Estimated by a model fitted to DFT

With ML-estimated r2SCAN+rVV10, we obtain for a film of TiAl3(001) [I4/mmm] on LaZn(110) [Pm-3m] a work of separation (WoS) of 2.53 J m-2.

With ML-estimated r2SCAN+rVV10, we obtain for a film of TiSi2(010) [Cmcm] on TiC(100) [Fm-3m] a work of separation (WoS) of 2.86 J m-2.

With ML-estimated r2SCAN+rVV10, we obtain for Hf(0001)/LaGaO3(100) (orthorhombic perovskite structure) (remark: this method failed a lab check: a work of adhesion's change between two substrates) an interfacial cleavage energy of 3.44 J m-2.

Calculations on a film of Ni3S2(01-12) [R32] on CaGeN2(001) [I-42d] with ML-estimated r2SCAN+rVV10 (remark: this method failed a lab check: work of separation) yield a work of separation (WoS) of 2.14 J m-2.

Calculations on a film of Pt(100) [Fm-3m] on HfSi(001) [Pnma] with ML-estimated r2SCAN+rVV10 yield a work of separation (WoS) of 4.92 J m-2.

Calculations on a film of Nb4O5(100) [P42/nmc] on Ag2SiO3(010) [P212121] with ML-estimated r2SCAN+rVV10 (remark: this method failed a lab check: work of separation) yield a work of separation (WoS) of 2.42 J m-2.

Calculations on Ce(111) on TiN(001) (rock salt structure) with ML-estimated r2SCAN+rVV10 (remark: this method has passed no lab check, and failed one on pairs that react) yield an interfacial cleavage energy of 2.2 J m-2.

With ML-estimated r2SCAN+rVV10, we obtain for a film of Re(10-11) [P63/mmc] on GeSb2Te4(0001) [R-3m] (remark: this method failed a lab check: work of separation) a work of separation (WoS) of 1.76 J m-2.

With ML-estimated r2SCAN+rVV10, we obtain for a film of Nb2C(011) [Pnma] on Nb(110) [Im-3m] a work of separation (WoS) of 3.58 J m-2.

Calculations on a film of IrSi(010) [Pnma] on Pt(100) [Fm-3m] with ML-estimated r2SCAN+rVV10 yield a work of separation (WoS) of 4.27 J m-2.

Calculations on Pnma CoB(001) on C2/c BiVO4(110) with ML-estimated r2SCAN+rVV10 (remark: this method failed a lab check: work of separation) yield a work of separation (WoS) of 1.53 J m-2.

Calculations on Ti(0001)/MgB-terminated MgB2(10−14) (aluminium diboride structure) with ML-estimated r2SCAN+rVV10 (remark: this method has passed no lab check, and failed one on pairs that react) yield an interfacial cleavage energy of 3.83 J m-2.

Calculations on a film of Al(100) [Fm-3m] on CdSe(110) [F-43m] with ML-estimated r2SCAN+rVV10 (remark: this method failed a lab check: work of separation) yield a work of separation (WoS) of 0.63 J m-2.

Calculations on Fm-3m Ir2P(100) on Fm-3m La(100) with ML-estimated r2SCAN+rVV10 yield a work of separation (WoS) of 4.53 J m-2.

Calculations on P6/mmm NdGa2(0001) on P63/mmc Tb(10-10) with ML-estimated r2SCAN+rVV10 yield a work of separation (WoS) of 2.83 J m-2.

With ML-estimated r2SCAN+rVV10, we obtain for a film of SnO2(100) [P42/mnm] on InGaP2(112) [P-4m2] [zincblende (110)] a work of separation (WoS) of 1.25 J m-2.

Calculations on P4/mcc NbTe4(100) on Pnma NiGe(011) with ML-estimated r2SCAN+rVV10 yield a work of separation (WoS) of 0.71 J m-2.

With ML-estimated r2SCAN+rVV10, we obtain for a film of GeO2(10-11) [P3121] on LuN(100) [Fm-3m] a work of separation (WoS) of 1.88 J m-2.

Calculations on a film of PtCoO2(0001) [R-3m] on NdSb(100) [Fm-3m] with ML-estimated r2SCAN+rVV10 yield a work of separation (WoS) of 3.76 J m-2.

Calculations on Pbam PbZrO3(001) on I-4 ZnGa2Te4(001) with ML-estimated r2SCAN+rVV10 yield a work of separation (WoS) of 1.05 J m-2.

With ML-estimated r2SCAN+rVV10, we obtain for a film of Mo2C(101) [Pbcn] on TaN(10-11) [P-62m] a work of separation (WoS) of 3.77 J m-2.

Calculations on Zn(0001)/CoSi(001) (FeSi structure) with ML-estimated r2SCAN+rVV10 (remark: this method has passed no lab check, and failed one on pairs that react) yield an interfacial cleavage energy of 2.1 J m-2.

With ML-estimated r2SCAN+rVV10, we obtain for Imma BaAg2(011) on P63/mmc Sc2O2S(0001) (remark: this method failed a lab check: work of separation) a work of separation (WoS) of 0.69 J m-2.

Calculations on a film of ErSb(100) [Fm-3m] on PtGe2(101) [Pnnm] with ML-estimated r2SCAN+rVV10 yield a work of separation (WoS) of 1.43 J m-2.

Calculations on Y(0001)/Na2O(110) (antifluorite structure) with ML-estimated r2SCAN+rVV10 (remark: this method failed a lab check: a work of adhesion's change between two substrates) yield an interfacial cleavage energy of 1.54 J m-2.

With ML-estimated r2SCAN+rVV10, we obtain for a film of MoO2(100) [P42/mnm] on LaCuO2(01-12) [R-3m] (remark: this method failed a lab check: work of separation) a work of separation (WoS) of 0.8 J m-2.

With ML-estimated r2SCAN+rVV10, we obtain for a film of In(101) [I4/mmm] on Hf2Te(100) [C2/m] a work of separation (WoS) of 1.44 J m-2.

With ML-estimated r2SCAN+rVV10, we obtain for a film of PrN(100) [Fm-3m] on VS4(010) [C2/c] a work of separation (WoS) of 0.63 J m-2.

With ML-estimated r2SCAN+rVV10, we obtain for Pmc21 ScAlN2(010) [wurtzite (10-10)] on Fm-3m RbBr(100) a work of separation (WoS) of 0.94 J m-2.

Calculations on Ibam Ti6Ge5(010) on Pm-3m ScPt(110) with ML-estimated r2SCAN+rVV10 yield a work of separation (WoS) of 2.62 J m-2.

With ML-estimated r2SCAN+rVV10, we obtain for I4/mcm CuAl2(110) on P4/nmm PaAs2(001) a work of separation (WoS) of 1.43 J m-2.

Calculations on a film of Ti3Ge(101) [I-4] on Ti2GaN(0001) [P63/mmc] with ML-estimated r2SCAN+rVV10 yield a work of separation (WoS) of 4.06 J m-2.